Surrogate-model predictions

According to ML-estimated HSE06 hybrid DFT, Li_Si–Mn_Zr in zircon (ZrSiO4) (remark: shallow levels aren't counted) has an ε(2−/3−) − E_v of 2.58 eV.

According to ML-HSE06 hybrid DFT, Ga_B–Sn_B in h-BN (remark: shallow levels aren't counted) has an ε(+/−) − E_v of 3.35 eV.

At the ML-estimated HSE06 hybrid DFT level, Mg_Al–Mg_Al in alpha-Al2O3 (R-3c) (remark: shallow levels aren't counted) shows an ε(−/2−) − E_v of 1.44 eV.

According to ML-HSE06 hybrid DFT, an oxygen interstitial defect complexed with a vanadium interstitial defect in Si (remark: shallow levels aren't counted) has an ε(2+/+) − E_v of 0.22 eV.

At the ML-estimated HSE06 hybrid DFT level, Ca on Hf's site next to Fe on Hf's site in monoclinic HfO2 (P21/c) (remark: shallow levels aren't counted) shows an ε(0/−) − E_v of 0.99 eV.

At the ML-predicted HSE06 hybrid DFT level, P_Te–N_i in zinc telluride ZnTe (remark: shallow levels aren't counted) shows an ε(0/−) − E_v of 0.82 eV.

According to ML-estimated HSE06 hybrid DFT, Na_Ga–P_N in gallium nitride GaN (remark: shallow levels aren't counted) has an ε(0/−) − E_v of 1.18 eV.

According to ML-HSE06 hybrid DFT, nitrogen at the oxygen position complexed with a vanadium interstitial defect in magnesium oxide MgO (remark: shallow levels aren't counted) has an ε(3+/2+) − E_v of 0.61 eV.

At the ML-HSE06 hybrid DFT level, B_In–Be_In in bixbyite In2O3 (remark: shallow levels aren't counted) shows an ε(2+/+) − E_v of 0.58 eV.

At the ML-estimated HSE06 hybrid DFT level, interstitial Cu next to interstitial Cu in alpha-quartz SiO2 (P3221) (remark: shallow levels aren't counted) shows an ε(2+/0) − E_v of 4.11 eV.

According to ML-HSE06 hybrid DFT, Br_O–F_O in HfSiO4 (I41/amd) (remark: shallow levels aren't counted) has an ε(3+/2+) − E_v of 0 eV.

At the ML-predicted HSE06 hybrid DFT level, Li_i–Li_i in 4H-SiC (remark: shallow levels aren't counted) shows an ε(2+/0) − E_v of 2.33 eV.

At the estimated HSE06 hybrid DFT level, Zn_Ga–Mn_i in gallium antimonide GaSb (remark: shallow levels aren't counted) shows an ε(0/−) − E_v of 0.73 eV.

According to estimated HSE06 hybrid DFT, In_La–S_O in A-type La2O3 (remark: shallow levels aren't counted) has an ε(4+/2+) − E_v of 1.62 eV.

According to surrogate HSE06 hybrid DFT, As_N–Zr_Al in aluminum nitride AlN (remark: shallow levels aren't counted) has an ε(+/0) − E_v of 4.31 eV.

At the ML-predicted HSE06 hybrid DFT level, Al_Mo–Ta_Mo in molybdenite (MoS2) (P63/mmc) (remark: shallow levels aren't counted) shows an ε(2−/3−) − E_v of 0.94 eV.

At the surrogate HSE06 hybrid DFT level, Al_Ga–Sb_Ga in β-Ga2O3 (remark: shallow levels aren't counted) shows an ε(2+/0) − E_v of 3.39 eV.

According to ML-estimated HSE06 hybrid DFT, La_Zr–Cu_i in hafnium zirconium oxide HfZrO4 (Pc) (ordered mixed crystal) (remark: shallow levels aren't counted) has an ε(0/2−) − E_v of 4.83 eV.

According to surrogate HSE06 hybrid DFT, C_Se–Zr_Zn in zinc selenide ZnSe (remark: shallow levels aren't counted) has an ε(+/0) − E_v of 0.29 eV.

According to ML-predicted HSE06 hybrid DFT, interstitial Co next to interstitial Cu in wurtzite BeO (P63mc) (remark: shallow levels aren't counted) has an ε(0/−) − E_v of 7.9 eV.

At the ML-estimated HSE06 hybrid DFT level, Ga on Se's site next to P on Se's site in 2H-WSe2 (P63/mmc) (remark: shallow levels aren't counted) shows an ε(−/2−) − E_v of 0.99 eV.

According to estimated HSE06 hybrid DFT, B_Si–N_Ge in zinc-blende SiGe (F-43m) (ordered mixed crystal) (remark: shallow levels aren't counted) has an ε(0/−) − E_v of 0.75 eV.

At the ML-HSE06 hybrid DFT level, Al on Zr's site next to W on Zr's site in monoclinic ZrO2 (P21/c) (remark: shallow levels aren't counted) shows an ε(2+/+) − E_v of 0.53 eV.

According to surrogate HSE06 hybrid DFT, Lu on Ga's site next to Mo on Ga's site in zinc-blende GaP (F-43m) (remark: shallow levels aren't counted) has an ε(2+/+) − E_v of 0.32 eV.

At the ML-predicted HSE06 hybrid DFT level, Cl_C–Cl_C in C (Fd-3m) (remark: shallow levels aren't counted) shows an ε(0/−) − E_v of 4.27 eV.

According to ML-predicted HSE06 hybrid DFT, B_In–Sc_Ga in indium gallium zinc oxide InGaZnO4 (P2/m) (ordered mixed crystal) (remark: shallow levels aren't counted) has an ε(+/0) − E_v of 0.41 eV.

According to ML-estimated HSE06 hybrid DFT, La_Sn–Ta_Sn in rutile SnO2 (remark: shallow levels aren't counted) has an ε(2+/+) − E_v of 0.02 eV.

At the ML-HSE06 hybrid DFT level, N_S–Sb_W in 2H-WS2 (P63/mmc) (remark: shallow levels aren't counted) shows an ε(0/−) − E_v of 0.21 eV.